Machine-learning estimates, not calculations

Calculations on a complex of As on the O sublattice and Sr on the Hf sublattice at nearest-neighbour separation in baddeleyite-type HfO2 with ML-HSE06 yield an energy released by the reaction As_O(+3) + Sr_Hf(-2) → As_O–Sr_Hf(+1) of 2.28 eV.
Calculations on Be on In's site next to Ti on In's site in zinc-blende InP with ML-HSE06 yield a binding energy (attraction positive) for Be_In(-1) + Ti_In(+1) → Be_In–Ti_In(0) of 0.26 eV.
Calculations on a nearest-neighbor pair of a Si atom occupying an Al site and substitutional In on the Al sublattice in wurtzite AlN (P63mc) with estimated HSE06 yield a binding energy (positive if they attract) (between neutral defects) of 0.17 eV.
Calculations on a nearest-neighbor pair of a potassium atom at an interstitial site and tellurium in place of one oxygen atom in α-quartz SiO2 with ML-predicted HSE06 yield a binding energy (attraction positive) for Te_O(0) + K_i(+1) → Te_O–K_i(+1) of 0.36 eV.
With surrogate HSE06, we obtain for La on Hf's site next to Ta on Zr's site in Hf0.5Zr0.5O2 in hafnia's polar orthorhombic form, with Hf and Zr in alternate (001) planes a binding energy evaluated at mid-gap of 0.28 eV.
Calculations on a complex of Li at an interstitial site and the F_i defect at nearest-neighbour separation in β-Ga2O3 with ML-predicted HSE06 yield an energy gain upon F_i(-1) + Li_i(+1) → F_i–Li_i(0) of 0.9 eV.
Calculations on a nearest-neighbor pair of a missing silicon atom and a silicon atom occupying a carbon site in 4H-SiC with ML-HSE06 yield a binding energy evaluated at the valence band's top of 3.55 eV.
Calculations on selenium substituting for silicon paired with titanium at a silicon site in silicon with ML-predicted HSE06 yield a binding energy of the complex formed via Se_Si(+2) + Ti_Si(0) → Se_Si–Ti_Si(+2) of 0.58 eV.
With estimated HSE06, we obtain for a complex of substitutional carbon on the tellurium sublattice and a potassium atom occupying a cadmium site in zinc-blende CdTe an energy gain upon C_Te(+2) + K_Cd(-1) → C_Te–K_Cd(+1) of 1.42 eV.
Calculations on one Cr atom in an interstitial position in the first coordination shell of substitutional F on the O site in monoclinic ZrO2 with estimated HSE06 yield a binding energy associated with F_O(+1) + Cr_i(-1) → F_O–Cr_i(0) of 0.39 eV.
With surrogate HSE06, we obtain for Cl at an interstitial site and substitutional O on the As site on neighbouring sites in zinc-blende GaAs a binding energy of the complex formed via O_As(+1) + Cl_i(-1) → O_As–Cl_i(0) of 1.75 eV.
Calculations on a nearest-neighbor pair of a F atom at an interstitial site and substitutional Zn on the Al sublattice in α-Al2O3 with ML-estimated HSE06 yield a defect-pair binding energy for Zn_Al(-1) + F_i(-1) → Zn_Al–F_i(-2) of -0.23 eV.
With surrogate HSE06, we obtain for interstitial Mn and the In-on-B substitution side by side in bulk hexagonal BN a complex binding energy for total charge +1 of 1.11 eV.
With surrogate HSE06, we obtain for an extra, interstitial Co atom beside a B atom occupying a Ge site in Ge-I an equilibrium binding energy at the valence band's top of 0.39 eV.
Calculations on a Be_i interstitial beside substitutional Cu on the Zn sublattice in wurtzite ZnO (P63mc) with ML-predicted HSE06 yield a pair binding energy at total charge +1 of 1.59 eV.